ML estimates for real and hypothetical materials (not calculations)

crystal	symmetry	case	functional	lattice thermal conductivity [W/(m K)]
Ba2Ag2ZnO2Se2	I4/mmm	at 300 K	ML-r2SCAN	1.16
CdScCrS4	Pm	at 300 kelvin	ML-r2SCAN	3.9
Ca3Al3AsSi2O14	P321	at 300 kelvin	ML-r2SCAN	1.95
BiB2Se6	P2/c	at 300 kelvin	ML-r2SCAN	0.95
Ba3Y2O5Te	P4/mmm	at 300 kelvin	ML-r2SCAN	2.69
BiTiSbO6	P312	at 300 kelvin	ML-r2SCAN	2.40
Na3BeSn4AsP4	Cc	at 300 K	ML-r2SCAN	1.47
Pt2Bi2O7	Fd-3m	at 300 K	ML-r2SCAN	7.1
Al15VCr2Ag5S30	P-1	at 300 kelvin	ML-r2SCAN	1.24
Dy3BeCrS7	P63	at 300 K	ML-r2SCAN	2.13
BaMgAg2Se2F2	Cc	at 300 kelvin	ML-r2SCAN	0.70
AlGa7N8	Cm	at 300 kelvin	ML-r2SCAN	128
SrThP2O8	P42/mbc	at 300 K	ML-r2SCAN+rVV10	4.0
Cd2MnSSe2	Pnma	at 300 K	ML-r2SCAN+rVV10	2.97
K4P2O7	P-1	at 300 kelvin	ML-r2SCAN	0.78
B2K2SeS3	Cm	at 300 kelvin	ML-r2SCAN	0.56